Crystal & Space group & System & Method & Remark & Result \\
\hline
TaPtTe2 & Pmna & - & ML-r²SCAN+rVV10 & - & ħω_p 2.45 eV \\
Al2ZnFe2HgO8 & P-1 & - & ML-HSE06 hybrid DFT & - & optical permittivity ε_opt 3.87 \\
I4/mmm K2HgO2(001) with a P63/mmc WS2(0001) overlayer & - & - & ML-r²SCAN+rVV10 with HSE06 band edges & - & hole barrier from WS2 into K2HgO2 -0.42 eV \\
Mg2C3 & C2/m & Y on C's site, in the growth that favours it most & ML-r²SCAN with HSE06 band edges & further charges may be stable & midgap formation energy 5.46 eV \\
AlPS3 & Pnma & - & ML-r²SCAN+rVV10 & - & average electron effective mass 0.48 m₀ \\
CaZnAsF & R-3m & - & ML-r2SCAN meta-GGA & - & ε(0) 15.5 \\
(001) RhAg surface & P4/nmm & - & ML-r2SCAN meta-GGA & - & workfunction 4.16 eV \\
GdSc10Cl17 & P-3m1 & - & ML-r²SCAN+rVV10 & - & ħω_p 1.19 eV \\
(001) Mo11Cr5 surface & Pm & - & ML-GGA-PBEsol & - & workfunction 4.50 eV \\
Cs3AlS3 & P1 & - & ML-r²SCAN+rVV10 & - & hole eff. mass 9.3 m₀ \\
Sc2RuAl4Ge2 & I4/mmm & - & ML-r2SCAN meta-GGA & - & ΔH_f -0.66 eV per atom \\
InAs/Cd0.375Mg0.625S0.0625Se0.9375 on GaSb(001) & - & - & ML-HSE06 with spin–orbit coupling & this method failed a lab check & electron barrier from InAs into Cd0.375Mg0.625S0.0625Se0.9375 0.92 eV \\
NiGaO2 & R-3m & calculated at 300 K & ML-r2SCAN meta-GGA & - & κ_L (isotopically pure) 24.8 W m-1 K-1 \\
La2Pd3AgSn4 & P-4m2 & - & ML-r2SCAN meta-GGA & - & predicted E_gap 0.00 eV \\
AlTiNbO6 & Cmmm & vacancy on the oxygen sublattice (VO), at the chemical potential limit most favorable to the defect & ML-r²SCAN with HSE06 band edges & further charges may be stable & midgap formation energy -1.13 eV \\
IrPd2Sb2 & P4/mmm & - & ML-r2SCAN meta-GGA & - & ħω_p 4.98 eV \\
(P2H5)(BF4) & C2/c & - & ML-HSE06 hybrid DFT & - & predicted E_gap 6.15 eV \\
interface of Al0.6875Ga0.3125P0.625Sb0.375 with GaAs, (001) orientation, at the in-plane lattice constant of Si0.25Ge0.75 & - & - & ML-HSE06 with spin–orbit coupling & this method failed a lab check & hole barrier from Al0.6875Ga0.3125P0.625Sb0.375 into GaAs 0.06 eV \\
amorphous Zr23Si21Te37S19 & - & - & ML-r²SCAN+rVV10 & a learned potential made the glass & material density 4.50 g/cm3 \\
C6H4N2O5 & P4/ncc & - & ML-r²SCAN+rVV10 & - & ΔH_f -0.33 eV per atom \\
interface of AlSb with AlSb0.875As0.125, (001) orientation, at the in-plane lattice constant of InAs & - & - & ML-HSE06 with spin–orbit coupling & this method failed a lab check & hole barrier from AlSb into AlAs0.125Sb0.875 0.09 eV \\
(111) K6W2O9 surface & Fm-3m & - & ML-r2SCAN meta-GGA & - & specific surface energy 0.23 J/m² \\
MgCu3Ge4O12 & P1 & Li on Mg's site & ML-r²SCAN with HSE06 band edges & further charges may be stable & (−/0) defect level above the top of the valence band 1.31 eV \\
ABW-type RbAlSiO4 & - & - & ML-r²SCAN+rVV10 & - & average electron effective mass 0.47 m₀ \\